Na3RuO4 (C2/m), T = 300 K / ML-r2SCAN / κ_lat without phonon-isotope scattering 2.36 W/(m·K)
ordered CaMgTa0.5Nb0.5N3 (P21/m) / ML-r2SCAN / mean κ_lat at 300 K with no phonon–isotope scattering (r2SCAN phonon BTE) 5.3 W/(m·K)